| Crystal | Space group | Case | Method | Remark | Result |
|---|---|---|---|---|---|
| Cr2KO8Pr | Cm | - | ML-r2SCAN shifted to the HSE06 gap | 4f levels left out | predicted E_onset − Eg 0.09 eV |
| B2Fe5PW2 | P4/mbm | V_W^{×} center, W-rich conditions | ML-DFT-r2SCAN | - | total magnetic moment change ΔM 0.0 μB |